| Formula | Space group | Theory | Ideal solar cell efficiency η (thickness L = 0.5 μm, direct absorption) [%] |
|---|---|---|---|
| I4K2Se2Te | C2/m | ML-r2SCAN+rVV10 shifted to the HSE06 gap | 21.5 |
| Cs2Mn2Se3 | C2/c | ML-r2SCAN shifted to the HSE06 gap | 2.2 |
| B2F8FrNa | R-3 | ML-r2SCAN shifted to the HSE06 gap | 0.0 |
| BNaO8Si3 | P2_1 | ML-r2SCAN shifted to the HSE06 gap | 0.0 |
| C3H5KN4O3W | P2_1/c | ML-r2SCAN+rVV10 shifted to the HSE06 gap | 0.0 |
| GaNaO2 | Pna2_1 | ML-r2SCAN shifted to the HSE06 gap | 0.0 |
| O7RbScTe2 | R-3m | ML-r2SCAN shifted to the HSE06 gap | 0.1 |
| Li6Mg2SnS6 | R-3 | ML-r2SCAN+rVV10 shifted to the HSE06 gap | 1.1 |
| C6InN9 | Cmcm | ML-r2SCAN shifted to the HSE06 gap | 0.1 |
| RbBaNbO4 | P21/c | ML-r2SCAN shifted to the HSE06 gap | 0.0 |
| N16O9WZr15 | R3 | ML-r2SCAN shifted to the HSE06 gap | 2.9 |
| GaNaS4Si | I-4 | ML-r2SCAN shifted to the HSE06 gap | 0.0 |
| O6SSr4 | C2/c | ML-r2SCAN+U shifted to the HSE06 gap | 0.1 |
| H2I8OsTl | P-1 | ML-r2SCAN+rVV10 shifted to the HSE06 gap | 25.5 |
| NaO4OsRb3 | C2/c | ML-r2SCAN shifted to the HSE06 gap | 5.2 |
| I7Nb3Te | P3m1 | ML-r2SCAN+rVV10 shifted to the HSE06 gap | 32.0 |
| C10H26Sn2MgBr6O8 | P-1 | ML-r2SCAN+rVV10 shifted to the HSE06 gap | 0.1 |
| BeSe | R3m | ML-r2SCAN+rVV10 shifted to the HSE06 gap | 0.0 |
| Cu3HgO7Te | Pnma | ML-r2SCAN shifted to the HSE06 gap | 5.5 |
| Fe3K2O6Pu | C2/m | ML-r2SCAN shifted to the HSE06 gap | 17.1 |
| C6H4ClSiO | P2_1/c | ML-r2SCAN+rVV10 shifted to the HSE06 gap | 3.1 |
| Na2ULaTe4 | P1 | ML-r2SCAN+rVV10 shifted to the HSE06 gap | 29.6 |
| Cl16NpPb2Th3 | P2/c | ML-r2SCAN+rVV10 shifted to the HSE06 gap | 1.1 |
| AlCuF6 | R-3 | ML-r2SCAN+rVV10 shifted to the HSE06 gap | 0.4 |
| B14FeSr | Imma | ML-r2SCAN shifted to the HSE06 gap | 24.2 |
| O6Sm2Te | C2/c | ML-r2SCAN shifted to the HSE06 gap | 0.0 |
| At4CsO12Pt4Rb8Sc3 | P2/m | ML-r2SCAN shifted to the HSE06 gap | 18.6 |
| F6IrNaRb2 | P-1 | ML-r2SCAN shifted to the HSE06 gap with spin–orbit coupling | 0.1 |
| AgC2K | P4/mmm | ML-r2SCAN shifted to the HSE06 gap | 0.5 |
| Ca2UO5 | P21/c | ML-r2SCAN shifted to the HSE06 gap | 0.0 |
| AsAuSr2 | Fm-3m | ML-r2SCAN+rVV10 shifted to the HSE06 gap | 20.9 |
| Ge3La5NO8Se4 | P2_12_12_1 | ML-r2SCAN shifted to the HSE06 gap | 1.1 |